Estimated by a model fitted to DFT

Cu (110) on top of La₂O₂Se (0001) by estimated r2SCAN+rVV10 (remark: this method failed a lab check: work of separation) => work of separation (WoS) 1.34 J m⁻²
LiZn (100) on top of Hf₃Te₂ (001) by estimated r2SCAN+rVV10 => work of separation (WoS) 0.65 J m⁻²
Cu(001) on MgTiO3(0001) (ilmenite structure) by estimated r2SCAN+rVV10 (remark: this method failed a lab check: a work of adhesion's change between two substrates) => interfacial cleavage energy 0.89 J m⁻²
InBi (001) on top of Au (110) by estimated r2SCAN+rVV10 => work of separation (WoS) 1.21 J m⁻²
TaSe₃ (001) on top of β-MoTe₂ (001) by estimated r2SCAN+rVV10 => work of separation (WoS) 0.32 J m⁻²
CaTe (100) on top of Ca₂PI (101̄4) by estimated r2SCAN+rVV10 => work of separation (WoS) 0.93 J m⁻²
Al (110) on top of LiO (112̄0) by estimated r2SCAN+rVV10 (remark: this method failed a lab check: work of separation) => work of separation (WoS) 5.55 J m⁻²
cubic HfO₂ (111) on top of Ba₂PCl (0001) by estimated r2SCAN+rVV10 => work of separation (WoS) 0.38 J m⁻²
NiMnSb (110) on top of Nb₂Se₃ (101̄) by estimated r2SCAN+rVV10 => work of separation (WoS) 0.99 J m⁻²
Zr₂Se (010) on top of hexagonal MoTe₂ (0001) by estimated r2SCAN+rVV10 (remark: this method failed a lab check: work of separation) => work of separation (WoS) 1.09 J m⁻²
Hf (0001) bonded to molybdenum disilicide-type MoSi₂ (001) by estimated r2SCAN+rVV10 (remark: this method has passed no lab check, and failed one on pairs that react) => interfacial cleavage energy 4.25 J m⁻²
P63/mmc WS2(0001) on Pnma NdGaO3(110) by estimated r2SCAN+rVV10 => work of separation (WoS) 0.44 J m⁻²
HfS₂ (0001) on top of BaCeO₃ (010) by estimated r2SCAN+rVV10 => work of separation (WoS) 0.64 J m⁻²
SrMg (111) on top of Ge₂ON₂ (100) by estimated r2SCAN+rVV10 (remark: this method failed a lab check: work of separation) => work of separation (WoS) 3.69 J m⁻²
Ba₂ZnN₂ (101) on top of RbLuS₂ (0001) by estimated r2SCAN+rVV10 => work of separation (WoS) 0.9 J m⁻²
YPt₂ (111) on top of LaMg₂ (111) by estimated r2SCAN+rVV10 => work of separation (WoS) 3.26 J m⁻²